In place of calculations or measurements, all entries below give a machine-learned model's estimate of what the named method would yield. Some random noise has been added.

For Si (silicon) containing an interstitial Li atom attached to a vacancy with four Al on neighbouring lattice sites, we find the ML-hybrid DFT (HSE06) trapping energy (energy released when the neutral cluster binds one more neutral interstitial) to be 0.84 eV.
The ML-hybrid DFT (HSE06) binding energy (positive if they attract) (between neutral defects) for the Hf-Mn pair (Hf_Ge–Mn_Si) in zinc-blende SiGe (compositionally ordered alloy) is about 1.8 eV.
Based on ML-hybrid DFT (HSE06), the binding energy for neutral defects (energy cost of separating the pair) for a vacancy of Si next to N on Ge's site in zinc-blende SiGe (F-43m, an ordered alloy) is estimated at 2.55 eV.
ML-hybrid DFT (HSE06) | the Br_Ge–Sb_Ge complex in Ge | binding energy (positive if they attract) (between neutral defects) | 1.49 eV
The ML-hybrid DFT (HSE06) value of the binding energy (positive if they attract) (between neutral defects) for the (O_Si + Zn_Si) complex in zinc blende SiGe (long-range-ordered alloy) is about 1.4 eV.
As for interstitial Cr next to interstitial Cr in diamond cubic Si (Fd-3m), the pair binding energy (energy released on pairing) for neutral defects with ML-hybrid DFT (HSE06) comes out at about 0.72 eV.
[ML-hybrid DFT (HSE06)] The total binding energy (fully separated minus clustered, neutral charge states throughout) for a single Sn2Mg2V defect in diamond cubic Si (Fd-3m) is 5.5 eV.
